# Learned estimates of DFT results for known or invented materials (not simulated directly)

compound & symmetry & theory & remark & result \\
\hline
RbTmS2 (10-11) [R-3m] with a GeTe (11-20) [R3m] overlayer & - & ML-r2SCAN+rVV10 with HSE06 band edges & 4f levels left out & valence offset (film less substrate) 1.81 eV \\
Ta3Ge & #223 & ML-GGA-PBEsol & - & bulk modulus 211 GPa \\